Values estimated by a neural network for real and hypothetical materials

We ran ML-DFT (r2SCAN) on YOs2(331) surface in Fd-3m and found that its r2SCAN-calculated fluorine adsorption energy ΔE_F is -2.58 eV.

When Ba4Ce7Bi18O46 in C2 is calculated with ML-DFT (r2SCAN), the high-frequency relative permittivity is 6.20.

When melt-quenched amorphous Hf0.58Ta0.33Ge0.09O2.17 is calculated with ML-DFT (r2SCAN) (remark: a learned potential made the glass), the DC dielectric constant is 17.5.

When the (110) surface of ZnGa2Se4 in I-4 (from the bulk band edges) is calculated with ML-DFT (r2SCAN), the ionization potential is 6.49 eV.

When La2RbYTe5 in C2 is calculated with ML-r2SCAN+rVV10, the compression modulus is 30.1 GPa.

We ran ML-DFT (r2SCAN) on Mg3Pd4Rh2W in P2_1/m and found that its formation enthalpy is -0.41 eV per atom.

When the Ca5Au2–O-terminated diamond(100) interface is calculated with ML-r2SCAN with HSE06 band edges (remark: this method failed a lab check), the Schottky barrier height for electrons is 3.94 eV.

When orthorhombic ScAlN2(010) [wurtzite (10-10)] covered by orthorhombic ZrGe2(010) is calculated with ML-r2SCAN+rVV10 with HSE06 band edges (remark: this method failed a lab check), the Schottky barrier height for electrons is 1.68 eV.

When ZnIBr in C2/m is calculated with ML-r2SCAN+rVV10, the estimated energy band gap is 3.29 eV.

When NbIrB3 in Cmcm is calculated with ML-DFT (r2SCAN), the plasma energy ħω_p is 4.49 eV.

When amorphous SiO2/HfO2 with a mixed-oxide dipole layer (75% Li, 25% Sc) is calculated with ML-DFT (r2SCAN) (remark: a learned potential made the glass; this method failed a lab check; the HfO2 is largely crystalline), the V_t shift is -0.715 V.

We ran ML-r2SCAN+rVV10 with HSE06 band edges on a substitutional N impurity at the S site in Cs2Ni3S4 in P6_3/mmc (remark: further charges may be stable) and found that its ε(0/-1) − E_v is 1.54 eV.

We ran ML-DFT (r2SCAN) on calcium in nickel at 500 K and found that its Gibbs free energy of grain boundary segregation is -1.63 eV.

When melt-quenched amorphous Ti0.69Nb0.22Ge0.09O2.11 is calculated with ML-r2SCAN+rVV10 (remark: a learned potential made the glass), the ρ is 4.12 g cm⁻³.

When amorphous SiO2/HfO2 with a mixed-oxide dipole layer (50% Ce, 50% V) is calculated with ML-DFT (r2SCAN) (remark: a learned potential made the glass; this method failed a lab check; the HfO2 is largely crystalline), the V_t shift is -0.439 V.

When Li4CaSn2Ge2Te7 in C2/m is calculated with ML-hybrid DFT (HSE06), the estimated energy band gap is 1.12 eV.